Properties predicted by machine learning for possibly hypothetical materials.

ML-r²SCAN with HSE06 band edges run on MgSe (space group Fm-3m), N on Se's site (remark: further charges may be stable) finished: (0/+) CTL below the CBM = 2.26 eV
ML-r²SCAN+rVV10 run on orthorhombic SrLa₂Mg₂Sb₆ (space group Cmmm) finished: solar absorptivity of the opaque material = 50.5 %
ML-r²SCAN+rVV10 run on Tm(0001) on top of Ta₂AlC(0001) finished: contact potential difference (CPD) = -1.59 eV
ML-DFT (r2SCAN) run on tetragonal Sc₅NBi₂Sb (space group P4/mmm) finished: C12 = 46 GPa
ML-DFT (r2SCAN) run on SrMnZn2F8 (space group Cmmm) finished: density of states effective mass of holes = 11.5 m₀
ML-r²SCAN+rVV10 run on Nb2WSe4S2 (space group R3m) finished: B/G = 1.65
ML-DFT (r2SCAN) run on trigonal Zr₃V₂W₄ (space group P3̄m1) finished: energy of the lowest plasmon mode = 15.6 eV
ML-DFT (r2SCAN) run on orthorhombic LaMnH₃ (space group Cmcm) finished: net magnetization = 0.003 T
ML-DFT (r2SCAN) run on tetragonal MnPd₂Cu (space group P4/mmm) finished: C44 = 93.7 GPa
ML-DFT (r2SCAN) run on hexagonal PrGd₃Mg₇Sn₃Sb (space group P6̄m2) finished: resistivity scaling figure of merit ρλ for the best axis = 35.3 ×10⁻¹⁶ Ω m²
ML-r²SCAN+rVV10 run on NpPu4Te5 (space group Immm) finished: R at λ = 550 nm = 26.2 %
ML-DFT (r2SCAN) run on Ti3Ir2Pt (space group P4/mmm) finished: elastic anisotropy (universal index) = 0.36
ML-hybrid DFT (HSE06) run on monoclinic Ca₂InPO₆ (space group C2/m) finished: αel = 11.7 Å³ per formula unit
ML-r²SCAN+SOC run on SrLiScSeS2 (space group Fddd) finished: SOC-induced conduction-band spin splitting = 0.0 meV
ML-r²SCAN+U run on trigonal Fe₃As₆O₁₁ (space group P3̄m1) finished: highest spin moment in any atom-centred sphere = 3.56 Bohr magnetons
ML-r²SCAN+rVV10 and r²SCAN run on monoclinic Si₃Ru₂SeO₁₃ (space group P2₁/m) finished: hole-polaron binding energy Eb = 265 meV
ML-r²SCAN+rVV10 shifted to the HSE06 gap run on orthorhombic Ba₂InSbSe₅ (space group Cmc2₁) finished: photovoltaic efficiency limit of a 0.5 μm film from direct optical transitions = 15.3 %
ML-DFT (r2SCAN) run on rhombohedral TiVMn₄ (space group R3m) finished: Fermi-level spin polarization = 24 %
ML-r²SCAN with HSE06 band edges run on orthorhombic CaScLu₃O₇ (space group Cmm2), Sc-on-Ca antisite defect, in the growth that favours it most (remark: further charges may be stable) finished: formation energy at the VBM for charge state +1 = -3.56 eV
ML-DFT (r2SCAN) run on Ag3Al5 (space group Cmcm) finished: DOS at EF = 0.309 per eV per atom
ML-DFT (r2SCAN) run on rhombohedral CsPF₆ (space group R3̄m) finished: splitting of the top two valence bands = 0.005 eV
ML-DFT (r2SCAN) run on rhombohedral S₂I₂O₁₁ (space group R3m) finished: max. thickness-mode k² = 4.98 %
ML-r²SCAN with HSE06's shift run on a-Al₄₂.₉K₁.₃O₃₇.₄N₁₈.₄ (remark: a learned potential made the glass; this method failed a lab check) finished: index of refraction at 633 nm = 1.806
ML-DFT (r2SCAN) run on monoclinic Ba₂Hf₆Zr₃ScPt₃₆ (space group C2) finished: ρλ product along the least favorable axis = 57 ×10⁻¹⁶ Ω m²
ML-DFT (r2SCAN) run on monoclinic LaHf₃Ti₃N₃ (space group P2₁/m) finished: visible transmittance T_vis at a film thickness of 10 nm = 27.6 %
ML-DFT (r2SCAN) run on tetragonal CdHfN₂ (space group I4̄2d) finished: r2SCAN band gap without spin-orbit coupling = 1.78 eV
ML-DFT (r2SCAN) run on hexagonal BaTaNbO₆ (space group P6̄) finished: volume = 15.5 Å³ per atom
ML-r²SCAN+SOC run on tetragonal Cs₂₅SrSn₃Sb₁₃ (space group P4/mmm) finished: r2SCAN+SOC band gap = 0.61 eV
ML-r²SCAN+rVV10 run on monoclinic BaEuSiTe₄ (space group P2₁/m) finished: splitting between the top valence band and the next same-spin band = 0.000 eV
ML-DFT (r2SCAN) run on YNb2ZrNi2Au2 (space group P-4m2) finished: C66 = 47.2 GPa
ML-DFT (r2SCAN) run on hexagonal Zr₅GaSn₃ (space group P6₃/mcm) finished: vibrational contribution to the free energy at 100 K = 23.5 meV per atom
ML-DFT (r2SCAN) run on EuPd2Ge2 (space group I4/mmm) finished: width of the energy range where the principal components of Re ε differ in sign = 0.000 eV